Estimates from a network trained on simulations for real and hypothetical materials:

With ML-DFT (r2SCAN), we obtain for Ni–Ta–Fe–B amorphous alloy (50 at.% Ni, 23 at.% Ta, 18 at.% Fe and 9 at.% B) (remark: a learned potential made the glass; the modulus is about 15% above a fully relaxed glass's) a Young's modulus of 148 GPa.

Calculations on the point defect K_Mo in K9LiIn2Mo9Se15 (P3_221, no. 154) (under the most favorable growth conditions for the defect) with ML-r2SCAN+rVV10 with HSE06 band edges (remark: further charges may be stable) yield a formation energy with Fermi level in mid gap of 3.29 eV.

Calculations on CsKSn2As2 (P3m1, no. 156) with ML-DD-RSH-CAM with spin-orbit coupling yield a predicted band gap of 0.87 eV.

With ML-r2SCAN with HSE06 band edges, we obtain for N on As's site in CdGaAsTe (R3m) (in the growth that favours it most) (remark: further charges may be stable) a formation energy with Fermi level in mid gap of 2.26 eV.

With ML-r2SCAN+rVV10, we obtain for the PtTe/1L-BiOBr contact a unrelaxed work of separation of 0.24 J/m².

Calculations on amorphous B45Si44Al6Ni5 oxide with ML-r2SCAN with HSE06's shift (remark: a learned potential made the glass; this method failed a lab check) yield a predicted Tauc gap of 6.41 eV.

Calculations on CsLa(MoO4)2 (C2/m, no. 12) with ML-DFT (r2SCAN) yield an electronic permittivity of 3.33.

With ML-DFT (r2SCAN), we obtain for Ba2PaIrO6 (Fm-3m) (remark: without LO-TO splitting) a highest zone-center phonon frequency of 766 cm-1.